These calculated values have been blurred a little, so none is exact

## sinoite (disilicon dinitride oxide), vacancy–B defect pair (VO–BSi)
approximate HSE06 results
binding energy (positive if they attract) (B_Si(0) + v_O(0) → B_Si–v_O(0)): 2.93 eV

## beta-Ga2O3 in C2/m, N on O's site next to Si on Ga's site
approximate HSE06 results
binding energy (positive if they attract) (N_O(-1) + Si_Ga(+1) → N_O–Si_Ga(0)): 0.25 eV

## α-quartz silica in No. 154, Na–Al defect pair (Naᵢ–Al_Si)
approximate HSE06 results
remark: the host may rearrange around Al_Si–Na_i(-2); some electrons of Al_Si–Na_i(-2) may be the host's own; the host may rearrange around Na_i(-1)
binding energy (positive if they attract) (Al_Si(-1) + Na_i(-1) → Al_Si–Na_i(-2)): -0.93 eV

## 3C-silicon carbide, vacancy–O defect pair (VC–OC)
approximate HSE06 results
binding energy (positive if they attract) (between neutral defects): 2.19 eV